Properties predicted by machine learning for possibly hypothetical materials.

crystal; method; remark; Young's modulus [GPa]
non-crystalline La0.85Ba0.08Hf0.07O1.49; ML-r2SCAN+rVV10; a learned potential made the glass; 74
non-crystalline La0.82Lu0.18O1.5; ML-r2SCAN+rVV10; a learned potential made the glass; 80
non-crystalline Ca0.51Ta0.49O1.74; ML-r2SCAN+rVV10; a learned potential made the glass; 81
non-crystalline Ca0.71N0.29 (2.448 g/cm3); ML-r2SCAN+rVV10; a learned potential made the glass; 44.0
non-crystalline Ti0.52N0.48 (2.539 g/cm3); ML-r2SCAN+rVV10; a learned potential made the glass; 234
non-crystalline Hf0.53Si0.47 (2.547 g/cm3); ML-r2SCAN+rVV10; a learned potential made the glass; 162
non-crystalline germanium-antimony-selenium (23 at.% Ge, 33 at.% Sb and 44 at.% Se); ML-r2SCAN+rVV10; a learned potential made the glass; 25.7
amorphous B51Ge22Ta22Nb5 oxide; ML-r2SCAN+rVV10; a learned potential made the glass; 50.1
a-Y0.32W0.31Al0.13P0.24; ML-DFT (r2SCAN); "a learned potential made the glass; the modulus is about 15% above a fully relaxed glass's"; 114
non-crystalline tantalum yttrium oxynitride (Y/(Ta+Y) = 0.46, N/(N+O) = 0.58); ML-r2SCAN+rVV10; a learned potential made the glass; 125
non-crystalline Hf0.86Ti0.11Al0.03O1.98; ML-r2SCAN+rVV10; a learned potential made the glass; 148
non-crystalline silicon yttrium oxynitride (Y/(Si+Y) = 0.36, N/(N+O) = 0.41); ML-r2SCAN+rVV10; a learned potential made the glass; 127
non-crystalline Pb0.77La0.23O1.11; ML-r2SCAN+rVV10; a learned potential made the glass; 35.5
non-crystalline Nb0.67Sr0.33O2; ML-r2SCAN+rVV10; a learned potential made the glass; 61
amorphous Y63Ta37 oxide; ML-r2SCAN+rVV10; a learned potential made the glass; 110
non-crystalline Ge0.15Te0.28Se0.57; ML-r2SCAN+rVV10; a learned potential made the glass; 15.4
a-Co0.55Sc0.18B0.27; ML-DFT (r2SCAN); "a learned potential made the glass; the modulus is about 15% above a fully relaxed glass's"; 157
amorphous Al57Si43 oxide; ML-r2SCAN+rVV10; a learned potential made the glass; 102
amorphous Sb50Sn38B7Al5 oxide; ML-r2SCAN+rVV10; a learned potential made the glass; 100
non-crystalline Ga0.21Ge0.32Se0.47; ML-r2SCAN+rVV10; a learned potential made the glass; 41.7
amorphous Sn46Al43In11 oxide; ML-r2SCAN+rVV10; a learned potential made the glass; 143
non-crystalline Sb0.39Se0.14S0.47; ML-r2SCAN+rVV10; a learned potential made the glass; 19.8
non-crystalline Bi0.23Si0.1Se0.67; ML-r2SCAN+rVV10; a learned potential made the glass; 17.5
amorphous Si81Co19 oxynitride with 20% N; ML-r2SCAN+rVV10; a learned potential made the glass; 94